Machine-learning estimates, not calculations

rhombohedral TlSbTe2 (0001)/orthorhombic YCuS2 (001) interface | estimated r²SCAN+rVV10 | work of separation W_sep: 0.35 J m⁻²
cubic TaIr3 (100)/trigonal Er2O2Se (01-11) interface | estimated r²SCAN+rVV10 (remark: this method failed a lab check: work of separation) | work of separation W_sep: 2.08 J m⁻²
Fd-3m LaPt2(110) on P-3m1 Er2O2Se(01-11) | estimated r²SCAN+rVV10 (remark: this method failed a lab check: work of separation) | work of separation W_sep: 1.36 J m⁻²
tetragonal MoO2 (101)/rhombohedral SrSn2As2 (0001) interface | estimated r²SCAN+rVV10 | work of separation W_sep: 0.79 J m⁻²
Fd-3m ScNi2(111) on Fm-3m CsF(110) | estimated r²SCAN+rVV10 (remark: this method failed a lab check: work of separation) | work of separation W_sep: 1 J m⁻²
orthorhombic LaRh (010)/orthorhombic AuSn4 (010) interface | estimated r²SCAN+rVV10 | work of separation W_sep: 1.84 J m⁻²
tetragonal Ti5Se4 (100)/cubic GaAs (110) interface | estimated r²SCAN+rVV10 (remark: this method failed a lab check: work of separation) | work of separation W_sep: 0.42 J m⁻²
Pnma SrRuO3(010) on F-43m AlP(111)B | estimated r²SCAN+rVV10 (remark: this method failed a lab check: work of separation) | work of separation W_sep: 1.39 J m⁻²
cubic SrS (100)/cubic BaSnO3 (110) interface | estimated r²SCAN+rVV10 | work of separation W_sep: 0.75 J m⁻²
trigonal Ag2BaS2 (0001)/hexagonal ZnS (10-10) interface | estimated r²SCAN+rVV10 | work of separation W_sep: 0.58 J m⁻²
monoclinic Pt3Si (10-1)/trigonal Ta2C (01-11) interface | estimated r²SCAN+rVV10 | work of separation W_sep: 3.63 J m⁻²
SnO2 (110) (rutile structure)/Pt3Sn (111) interface | estimated r²SCAN+rVV10 (remark: this method failed a lab check: a work of adhesion's change between two substrates) | work of separation W_sep: 1.39 J m⁻²